Machine-learning estimates, not calculations

- monoclinic HfO₂ (P2₁/c, #14), tin–nickel defect pair (Sn_Hf–Niᵢ): surrogate HSE binding energy for EF = Ev + Eg/2 (positive if bound) 0.2 eV